Predictions of a model fitted to DFT for materials that may not exist.

Formula & Symmetry & Method & Phonon-limited resistivity at 300 K [μΩ cm] \\
\hline
RuRh₂Zn₃ & P4/mmm, No. 123 & ML-DFT (r2SCAN) & 9.5 \\
Cr₃IrC₂ & P6₃/mmc, No. 194 & ML-DFT (r2SCAN) & 26.6 \\
Cu₂Hg & P6₃/mmc, No. 194 & ML-DFT (r2SCAN) & 8.9 \\
Ti₆OGd₂ & P3̄1m, No. 162 & ML-DFT (r2SCAN) & 112 \\
Zr2Nb12N & P4mm & ML-DFT-PBEsol & 41.1 \\
Ti₂SiC & P6₃/mmc, No. 194 & ML-DFT (r2SCAN) & 15.6 \\
NiPd₂Cu₅ & I4/mmm, No. 139 & ML-DFT-PBEsol & 3.38 \\
Fe₇Cu₇Pd₂ & P2₁/m, No. 11 & ML-DFT-PBEsol & 6.7 \\
ZrCuGe₂ & P4/nmm, No. 129 & ML-DFT (r2SCAN) & 23.6 \\
La2ThIn2 & R-3m & ML-DFT (r2SCAN) & 88 \\
TiPtSi & Cmcm & ML-DFT (r2SCAN) & 40.2 \\
Al₉Zn₄Ga₃Cu₂₄ & P2₁/m, No. 11 & ML-DFT (r2SCAN) & 9.4 \\
Ti₄PdB₆ & P6̄m2, No. 187 & ML-DFT (r2SCAN) & 45.9 \\
Mn3Nb10B12 & P-62m & ML-DFT (r2SCAN) & 41.6 \\
SrAu₂Ge₂ & I4/mmm, No. 139 & ML-DFT (r2SCAN) & 22.0 \\
VPd & Pmma & ML-PBEsol+SOC & 40.1 \\
Mg₃Os₂Al₇ & C2/c, No. 15 & ML-DFT-PBEsol & 53 \\
TiTaAlC & P4/m, No. 83 & ML-DFT (r2SCAN) & 22.6 \\
Sc₂MgAl & P4/mmm, No. 123 & ML-DFT (r2SCAN) & 26.9 \\
CuBi & P6₃/mmc, No. 194 & ML-DFT (r2SCAN) & 12.6 \\
NiFeGe & P6̄2m, No. 189 & ML-DFT-PBEsol & 56 \\
Ho6MgNb3S14 & P6322 & ML-PBEsol+SOC & 128 \\
DyInCuSi₂ & I4̄m2, No. 119 & ML-DFT (r2SCAN) & 22.4 \\
GdNi₃ & R3̄m, No. 166 & ML-DFT (r2SCAN) & 33.6 \\